# Output of a DFT surrogate

We ran ML-r2SCAN on BaPd3Ag2 (P6/mmm, No. 191) and found that its bulk modulus is 95 GPa.
We ran ML-r²SCAN+rVV10 on AgBeTe4 (P-4, No. 81) and found that its predicted band gap is 0.00 eV.
We ran ML-r2SCAN on NbPd3 on a Ga2AsSb(110) substrate and found that its interface energy is 0.23 J/m².
We ran an ML model of a dielectric-dependent hybrid + spin-orbit coupling on the YScO3/KxNa1−xSbO3 (x = 0.5) interface grown on BiScO3(001) (remark: this method failed a lab check) and found that its electron barrier from the first layer into the second is -4.04 eV.
When Sc in dilute solid solution in alpha-Cr is calculated with ML-r2SCAN, the heat of solution from its element is 1.50 eV.
We ran ML-HSE06 + spin-orbit coupling on the InxGa1−xAs (x = 0.3125)/AlAs1−xPx (x = 0.125) interface grown on GaP(001) (remark: this method failed a lab check) and found that its hole barrier from the first layer into the second is 0.82 eV.
When La2YV3Ni3O15 (P21/c, No. 14) is calculated with ML-r²SCAN+U+rVV10, the predicted band gap is 3.19 eV.
When P63mc CdSe(0001)B on P-3m1 MgBr2(0001) is calculated with ML-r²SCAN+rVV10 (remark: this method failed a lab check), the work of separation is 0.22 J/m².
We ran ML-r2SCAN on a neutral Hf vacancy in CaHfCu10 (Pmmm) (Hf-rich) and found that its defect formation energy is 2.51 eV.
When LiGaCr2O8 (C2/m, No. 12) is calculated with ML-r2SCAN, the energy of formation is -1.90 eV/atom.
When an Ag2ZnSiS4(0 1 0) slab (Pc, No. 7) is calculated with ML-r²SCAN+rVV10, the ionization energy is 6.16 eV.
We ran ML-LDA on VW3Pd5Ga (P2/m, No. 10) and found that its bulk modulus is 257 GPa.
When Co(0001) on a bixbyite-structured Y2O3(110) substrate is calculated with ML-r²SCAN+rVV10 (remark: this method failed a lab check), the work of separation is 1.39 J/m².
When the (010) surface of DyCr3In3Fe2F18 (P-1) (from the bulk band edges) is calculated with ML-r²SCAN+U (remark: 4f levels left out), the ionization energy is 4.72 eV.
When a P2SSe2(01-18) slab (R-3m, No. 166) (from the bulk band edges) is calculated with ML-r²SCAN+rVV10, the ionization energy is 5.15 eV.
We ran ML-r2SCAN on Sr7CaZr8Ti8Pb8O48 (Pmn21, No. 31) and found that its electronic permittivity by r2SCAN is 5.47.
We ran ML-r2SCAN on amorphous lanthanum hafnium aluminum oxide (Hf/(La+Hf+Al) = 0.24, Al/(La+Hf+Al) = 0.23) (remark: a learned potential made the glass) and found that its static dielectric constant is 20.5.
When Hf2ThZr3O12 (Pbcn, No. 60) (at 300 kelvin) is calculated with ML-r2SCAN, the isotopically pure lattice thermal conductivity is 3.7 W/(m K).
We ran ML-r²SCAN+rVV10 on amorphous In-Sn-Te (10 at.% Sn and 9 at.% Te, balance In) (remark: a learned potential made the glass) and found that its Young's modulus is 38.7 GPa.
When amorphous hafnium gallium titanium oxide (Ga/(Hf+Ga+Ti) = 0.29, Ti/(Hf+Ga+Ti) = 0.22) is calculated with ML-r²SCAN with HSE06's shift (remark: a learned potential made the glass; this method failed a lab check), the predicted Tauc gap is 4.34 eV.
When Cd(0001) on ZnO(10−10) (wurtzite structure) is calculated with ML-r²SCAN+rVV10 with HSE06 band edges, the electron barrier is 0.01 eV.
We ran ML-r2SCAN on Sr16Ge15SiO48 (Fm-3m, No. 225) and found that its electronic permittivity is 4.25.
When NbPt2 on a Si(001) substrate, with Mo segregation is calculated with ML-r2SCAN, the interface energy is 0.24 J/m².
When the (20-21) surface of Tb18CuAl5 (P-62m) is calculated with ML-RPBE, the adsorption energy of H by RPBE is -0.99 eV.